| compound | space group | theory | band center of the strongest IR absorption [cm⁻¹] |
|---|---|---|---|
| K2Rb4ZrU6Cl2O22 | P1 | ML-r2SCAN and HSE06 | 549 |
| Mn₂Co₄H₃F₉ | P4₂/m | ML-r2SCAN+U and HSE06 | 985 |
| Sr₈Te₃Se₃O₂ | P2₁/c | ML-r2SCAN+rVV10 and r2SCAN | 317 |
| CaCo₂O₄ | Pbcm | ML-r2SCAN+U and HSE06 | 591 |